Estimates for ideal, clean interfaces

Formula  Theory  Remark  Result
La (001) deposited on CrB-structured YSi (010)  ML-r2SCAN+rVV10  this method has passed no lab check, and failed one on pairs that react  work of interfacial separation per unit area 1.71 J/m^2
Al3Sc (111) deposited on scheelite-structured PbWO4 (101)  ML-r2SCAN+rVV10  this method failed a lab check: a work of adhesion's change between two substrates  work of interfacial separation per unit area 0.74 J/m^2
Au (111) deposited on tugarinovite-structured MoO2 (100)  ML-r2SCAN+rVV10  this method has passed no lab check, and failed one on pairs that react  work of interfacial separation per unit area 1.07 J/m^2
I-43d Bi4Si3O12(110) on Fm-3m K2S(110)  ML-r2SCAN+rVV10  -  interface separation energy 0.95 J/m^2
Al(001) on RhSi(001) (FeSi structure)  ML-r2SCAN+rVV10  this method has passed no lab check, and failed one on pairs that react  work of interfacial separation per unit area 2.58 J/m^2
Co2MnSi (111) grown on Mo3Ga (111)  ML-r2SCAN+rVV10  -  interface separation energy 5.42 J/m^2
Mn2Au (110) grown on Pt3Si (11-1)  ML-r2SCAN+rVV10  -  interface separation energy 3.23 J/m^2
Sn (100) grown on WSi2 (001)  ML-r2SCAN+rVV10  -  interface separation energy 1.63 J/m^2
hexagonal GaN (0001)A grown on 6H SiC (0001)A  ML-r2SCAN+rVV10  -  interface separation energy 4.28 J/m^2
Nb2B3 (010) grown on Nb2Se (100)  ML-r2SCAN+rVV10  -  interface separation energy 3.2 J/m^2
Sc3InN (111) grown on AlInN2 (010) [wurtzite (10-10)]  ML-r2SCAN+rVV10  this method failed a lab check: work of separation  interface separation energy 3.27 J/m^2
Zn (0001) deposited on Al-terminated γ-LiAlO2-structured LiAlO2 (101)  ML-r2SCAN+rVV10  this method failed a lab check: a work of adhesion's change between two substrates  work of interfacial separation per unit area 0.79 J/m^2
Fd-3m Ge(110) on Pnma SrSnO3(010)  ML-r2SCAN+rVV10  -  interface separation energy 1.42 J/m^2
NdPt2 (110) grown on CdTe (110)  ML-r2SCAN+rVV10  this method failed a lab check: work of separation  interface separation energy 1.4 J/m^2
Ni3Sn4 (20-1) grown on XeF2 (101)  ML-r2SCAN+rVV10  this method failed a lab check: work of separation  interface separation energy 2.05 J/m^2
cubic NbN (100) grown on SrHBr (001)  ML-r2SCAN+rVV10  this method failed a lab check: work of separation  interface separation energy 0.52 J/m^2
Na2Se (111) grown on ThCu2P2 (0001)  ML-r2SCAN+rVV10  -  interface separation energy 0.48 J/m^2
NiSb2 (101) grown on Zn2SnO4 (010) [spinel (110)]  ML-r2SCAN+rVV10  this method failed a lab check: work of separation  interface separation energy 1.68 J/m^2
Fm-3m Co(110) on Pmc21 ScAlN2(110) [wurtzite (10-10)]  ML-r2SCAN+rVV10  this method failed a lab check: work of separation  interface separation energy 2.28 J/m^2
NiSi2 (110) grown on CsAu (110)  ML-r2SCAN+rVV10  this method failed a lab check: work of separation  interface separation energy 0.94 J/m^2
La10Si8O3 (10-10) grown on TiO2 (101) (P4_2/mnm)  ML-r2SCAN+rVV10  this method failed a lab check: work of separation  interface separation energy 1.67 J/m^2
NiSi2 (110) grown on Hf2Ge (112)  ML-r2SCAN+rVV10  -  interface separation energy 3.2 J/m^2
Pm-3m NdHg(110) on Cmcm Zr3AlN(010)  ML-r2SCAN+rVV10  -  interface separation energy 2.67 J/m^2
Rh (100) grown on YPd3 (100)  ML-r2SCAN+rVV10  -  interface separation energy 4.03 J/m^2
I4/mcm CoSn2(101) on Fm-3m Au(111)  ML-r2SCAN+rVV10  -  interface separation energy 1.78 J/m^2
Ti2GaC (0001) grown on CdAs2 (100)  ML-r2SCAN+rVV10  this method failed a lab check: work of separation  interface separation energy 3.22 J/m^2
P6/mmm YSi2(10-11) on Pm-3m ZrIr3(110)  ML-r2SCAN+rVV10  -  interface separation energy 4.77 J/m^2
LaCd (110) grown on ThTe (110)  ML-r2SCAN+rVV10  -  interface separation energy 1.75 J/m^2
Th (100) grown on NbB (010)  ML-r2SCAN+rVV10  -  interface separation energy 3.4 J/m^2
Ce2N2Se (01-11) grown on As2Te3 (001)  ML-r2SCAN+rVV10  -  interface separation energy 0.66 J/m^2
Ti (10-11) grown on cubic GeTe (100)  ML-r2SCAN+rVV10  this method failed a lab check: work of separation  interface separation energy 2.87 J/m^2
TiC (100) grown on PtIn2 (110)  ML-r2SCAN+rVV10  -  interface separation energy 1.72 J/m^2